Approximate values from a learned model for known or invented materials (not simulated directly)

AmCe5N6 (space group #12), (20-1) face; ML-r2SCAN; surface energy per unit area: 1.2 J/m^2
cesium monosilicide (CsSi) (space group #14), (10-2) face; ML-r2SCAN; surface energy per unit area: 0.2 J/m^2